Surrogate-model predictions

ML-predicted r²SCAN+rVV10 gives the monoclinic tantalum diantimonide (20-1)/cubic cadmium selenide (110) interface (remark: this method failed a lab check: work of separation) an interfacial work of separation of 0.45 J/m^2.
ML-predicted r²SCAN+rVV10 predicts that the tetragonal Hf3Si2 (100)/cubic V3Sb (100) interface has an interfacial work of separation of 3.82 J/m^2.
ML-predicted r²SCAN+rVV10 predicts that Ir(001) on CoSi(110) (FeSi structure) (remark: this method has passed no lab check, and failed one on pairs that react) has an interfacial work of separation of 4.52 J/m^2.
ML-predicted r²SCAN+rVV10 predicts that the rhombohedral nickel(II) sulfide (11-20)/tetragonal bismuth oxytelluride (101) interface (remark: this method failed a lab check: work of separation) has an interfacial work of separation of 0.58 J/m^2.